Machine-learning estimates, not calculations

Fm-3m Th(111) on C2/m TaSb2(10-1) | surrogate r2SCAN+rVV10 | work of separation 2.09 J/m²
B6P(0001) [R-3m]/BiNbO4(010) [Pnna] interface | surrogate r2SCAN+rVV10 | work of separation 1.92 J/m²
Im-3m W(100) on Fm-3m RbI(110) | surrogate r2SCAN+rVV10 (remark: this method failed a lab check: work of separation) | work of separation 0.65 J/m²
LaS(100) [Fm-3m]/Cu15Si4(100) [I-43d] interface | surrogate r2SCAN+rVV10 | work of separation 1.72 J/m²
Cr3C2(001) [Pnma]/LiI(110) [Fm-3m] interface | surrogate r2SCAN+rVV10 (remark: this method failed a lab check: work of separation) | work of separation 0.79 J/m²
LaSF(001) [P4/nmm]/TiO2(110) [P42/mnm] interface | surrogate r2SCAN+rVV10 | work of separation 0.51 J/m²
LaMg(110) [Pm-3m]/ScAlCO(01-12) [R-3m] interface | surrogate r2SCAN+rVV10 (remark: this method failed a lab check: work of separation) | work of separation 1.5 J/m²
Mg2SiO4(010) [Pnma]/AlF3(01-12) [R-3c] interface | surrogate r2SCAN+rVV10 | work of separation 2.04 J/m²
KF(100) [Fm-3m]/Ta3N5(110) [Cmcm] interface | surrogate r2SCAN+rVV10 | work of separation 0.64 J/m²
Pd7Se2(001) [P21/c]/Pd2B(010) [Pnnm] interface | surrogate r2SCAN+rVV10 | work of separation 3.13 J/m²
film of Pt(001) on ZrSiO4(101) (zircon type) | surrogate r2SCAN+rVV10 (remark: this method failed a lab check: a work of adhesion's change between two substrates) | work of separation 1.51 J/m²
P-6m2 WC(10-11) on Pm-3m HoRh(110) | surrogate r2SCAN+rVV10 | work of separation 3.56 J/m²